Estimates for ideal, clean interfaces

ZrSiS(001) (P4/nmm) on TiS3(001) (P21/m) was studied in ML-r2SCAN+rVV10 (remark: this method failed a lab check: work of separation), where its work of separation (WoS) equals 0.32 J m⁻². Within ML-r2SCAN+rVV10, FePd(001) (P4/mmm) on NbPd3(001) (I4/mmm) is found to have a work of separation (WoS) of 5.39 J m⁻². PdAs2(110) (Pa-3) on Hf2S(0001) (P63/mmc) was studied in ML-r2SCAN+rVV10, where its work of separation (WoS) equals 3.61 J m⁻². Within ML-r2SCAN+rVV10, I4/mmm MoSi2(110) on Cmcm ScGe(010) is found to have a work of separation (WoS) of 2.69 J m⁻². Within ML-r2SCAN+rVV10, Nb2GaC(10-10) (P63/mmc) on Mg2Si(110) (Fm-3m) (remark: this method failed a lab check: work of separation) is found to have a work of separation (WoS) of 1.72 J m⁻². TiB2(0001) (P6/mmm) on Zr3Si(100) (P42/n) was studied in ML-r2SCAN+rVV10, where its work of separation (WoS) equals 5.15 J m⁻². Pm-3m FeCo(110) on R-3m RbDyS2(0001) was studied in ML-r2SCAN+rVV10 (remark: this method failed a lab check: work of separation), where its work of separation (WoS) equals 0.39 J m⁻². Within ML-r2SCAN+rVV10, Fm-3m Ir2P(110) on P63/mmc Be(10-11) is found to have a work of separation (WoS) of 4.07 J m⁻². FeRh(110) (Pm-3m) on LaNi2(110) (Fd-3m) was studied in ML-r2SCAN+rVV10, where its work of separation (WoS) equals 3.32 J m⁻². Within ML-r2SCAN+rVV10, I41md TaAs(001) on Fm-3m CaO(100) (remark: this method failed a lab check: work of separation) is found to have a work of separation (WoS) of 2.8 J m⁻². AgScO2(0001) (R-3m) on GeO2(110) (P42/mnm) was studied in ML-r2SCAN+rVV10, where its work of separation (WoS) equals 0.83 J m⁻². YPt3(100) (Pm-3m) on Co2MnSi(111) (Fm-3m) was studied in ML-r2SCAN+rVV10, where its work of separation (WoS) equals 4.29 J m⁻². Within ML-r2SCAN+rVV10, a film of Sr(001) on SrHfO3(001) (orthorhombic perovskite structure) (remark: this method failed a lab check: a work of adhesion's change between two substrates) is found to have an interfacial cleavage energy of 0.98 J m⁻². TaNi2(112) (I4/mmm) on DyH2(111) (Fm-3m) was studied in ML-r2SCAN+rVV10, where its work of separation (WoS) equals 2.73 J m⁻². Pm(0001) (P63/mmc) on TiGe2(010) (Fddd) was studied in ML-r2SCAN+rVV10, where its work of separation (WoS) equals 2.49 J m⁻². Within ML-r2SCAN+rVV10, V3Sn(100) (Pm-3n) on Ni2B(110) (I4/mcm) is found to have a work of separation (WoS) of 4.37 J m⁻². Cs2Se3(010) (Cmc21) on C(100) (Fd-3m) was studied in ML-r2SCAN+rVV10, where its work of separation (WoS) equals 0.72 J m⁻². PaN(111) (Fm-3m) on TiW(110) (Fd-3m) [bcc (110)] was studied in ML-r2SCAN+rVV10, where its work of separation (WoS) equals 3.79 J m⁻². Within ML-r2SCAN+rVV10, P-6m2 WC(10-10) on Pm-3m SrMg(111) is found to have a work of separation (WoS) of 2.55 J m⁻². Ti(10-11) (P63/mmc) on SiS2(100) (Ibam) was studied in ML-r2SCAN+rVV10 (remark: this method failed a lab check: work of separation), where its work of separation (WoS) equals 2.23 J m⁻². Pt2Ge(10-10) (P-62m) on Ti3Se4(10-10) (P63/m) was studied in ML-r2SCAN+rVV10, where its work of separation (WoS) equals 1.93 J m⁻². ZrGe(001) (Pnma) on WC(10-10) (P-6m2) was studied in ML-r2SCAN+rVV10, where its work of separation (WoS) equals 2.84 J m⁻². Within ML-r2SCAN+rVV10, a film of CuZn(110) on Mo2N(101) (anti-anatase structure) (remark: this method has passed no lab check, and failed one on pairs that react) is found to have an interfacial cleavage energy of 2.69 J m⁻². Within ML-r2SCAN+rVV10, BN(100) (F-43m) on MgCN2(01-12) (R-3m) is found to have a work of separation (WoS) of 1.68 J m⁻². TaO2(110) (P42/mnm) on Ti2GaN(0001) (P63/mmc) was studied in ML-r2SCAN+rVV10, where its work of separation (WoS) equals 3.69 J m⁻². Pm-3m LaZn(110) on P63/mmc MnBi(10-10) was studied in ML-r2SCAN+rVV10, where its work of separation (WoS) equals 1.53 J m⁻². P42/mnm V8N(100) on Cmcm NiB(010) was studied in ML-r2SCAN+rVV10, where its work of separation (WoS) equals 5.23 J m⁻². Within ML-r2SCAN+rVV10, R-3m Bi4Se3(0001) on I-42m Zr3GeO8(001) (remark: this method failed a lab check: work of separation) is found to have a work of separation (WoS) of 0.39 J m⁻². Within ML-r2SCAN+rVV10, C2/m Pt3Si(110) on Pnma SrCaSi(001) (remark: this method failed a lab check: work of separation) is found to have a work of separation (WoS) of 2.59 J m⁻². Bi2Ir2O7(111) (Fd-3m) on TiGa3(112) (I4/mmm) was studied in ML-r2SCAN+rVV10, where its work of separation (WoS) equals 2.38 J m⁻². Within ML-r2SCAN+rVV10, Pt2Si3(0001) (P63/mmc) on SmRh(111) (Pm-3m) is found to have a work of separation (WoS) of 3.7 J m⁻². Within ML-r2SCAN+rVV10, R-3m RbNdSe2(10-14) on I-42d AgGaS2(110) is found to have a work of separation (WoS) of 0.51 J m⁻².